# Learned estimates of DFT results for known or invented materials (not simulated directly)

With ML-r2SCAN, we obtain for rhombohedral Cu1 Pt2 Sc4 (R-3m) a mean sound speed of 2.33 km/s. With ML-r2SCAN, we obtain for Ta2Zn15Pt3Rh20 (Pmmm) a mean sound speed of 2.90 km/s. With ML-r2SCAN+U, we obtain for triclinic Mn2 O8 Sc1 Sm1 Sn2 (P-1) a mean sound speed of 3.19 km/s. Calculations on Y2PdAl3 (R-3m) with ML-r2SCAN yield a mean sound speed of 3.74 km/s. With ML-r2SCAN, we obtain for tetragonal Ge1 Si1 Ti2 Y2 (P4mm) a mean sound speed of 3.90 km/s. Calculations on monoclinic Pd1 Rh4 Y5 (C2/m) with ML-r2SCAN yield a mean sound speed of 2.36 km/s. With ML-r2SCAN+rVV10, we obtain for orthorhombic Ca1 Te4 Y2 (Imma) a mean sound speed of 2.43 km/s. Calculations on Sc5IrAu2 (Pbam) with ML-r2SCAN yield a mean sound speed of 2.13 km/s. Calculations on hexagonal C3 Ge1 Ti4 (P63/mmc) with ML-r2SCAN yield a mean sound speed of 5.89 km/s. Calculations on monoclinic Hf2 S1 Se2 (C2/m) with ML-r2SCAN yield a mean sound speed of 2.64 km/s. Calculations on YScNi2Zn (Imm2) with ML-r2SCAN yield a mean sound speed of 2.75 km/s. Calculations on orthorhombic Ir2 Mg1 Zr2 (Immm) with ML-r2SCAN yield a mean sound speed of 2.26 km/s. Calculations on tetragonal Ag1 Cd2 Ga1 Te4 (I-42m) with ML-r2SCAN+rVV10 yield a mean sound speed of 1.80 km/s. Calculations on Hf7Sn2CN2 (P-3m1) with ML-r2SCAN yield a mean sound speed of 2.90 km/s. Calculations on tetragonal Ag1 Ni1 O1 (P42/mmc) with ML-r2SCAN yield a mean sound speed of 2.39 km/s. Calculations on monoclinic Ca2 Ga4 Hf3 Pt6 Zn4 (Cm) with ML-r2SCAN yield a mean sound speed of 2.13 km/s. With ML-r2SCAN+U, we obtain for triclinic In3 O24 V7 (P1) a mean sound speed of 2.72 km/s. Calculations on orthorhombic Mn1 Mo1 V6 (Amm2) with ML-r2SCAN yield a mean sound speed of 3.06 km/s. Calculations on trigonal CuH8PdC5O8 (P3) with ML-r2SCAN+rVV10 yield a mean sound speed of 2.31 km/s. Calculations on orthorhombic Cd1 O3 Sc2 (Immm) with ML-r2SCAN yield a mean sound speed of 3.96 km/s. With ML-r2SCAN, we obtain for tetragonal Ag3 Mg4 Pt1 (P4/mmm) a mean sound speed of 2.34 km/s. Calculations on PrAg2B2 (Fddd) with ML-r2SCAN yield a mean sound speed of 2.61 km/s. Calculations on orthorhombic Ag1 F12 Nb2 (P21212) with ML-r2SCAN+rVV10 yield a mean sound speed of 1.60 km/s. With ML-r2SCAN+rVV10, we obtain for tetragonal Ba3 Hf1 S5 (I4/mcm) a mean sound speed of 2.54 km/s. Calculations on monoclinic Co2 La2 Zn3 (C2/m) with ML-r2SCAN yield a mean sound speed of 2.23 km/s. Calculations on orthorhombic Po1 S3 Y4 (Cmmm) with ML-r2SCAN+rVV10 yield a mean sound speed of 3.09 km/s. Calculations on orthorhombic Co1 Gd5 Sb2 (Pnma) with ML-r2SCAN+rVV10 yield a mean sound speed of 2.21 km/s. With ML-r2SCAN, we obtain for monoclinic In3 Mg4 Pd2 (C2/m) a mean sound speed of 2.53 km/s. Calculations on monoclinic ordered Sn0.75Ge0.25Te (Pm) with ML-r2SCAN+rVV10 yield a mean sound speed of 1.94 km/s. With ML-r2SCAN, we obtain for Rh4CuZn5 (P4/mmm) a mean sound speed of 3.07 km/s. Calculations on orthorhombic Al1 Cu1 Ga1 Zn1 (Pmmm) with ML-r2SCAN yield a mean sound speed of 2.45 km/s. With ML-r2SCAN+rVV10, we obtain for orthorhombic Ba2 Pt3 (Cmce) a mean sound speed of 1.74 km/s.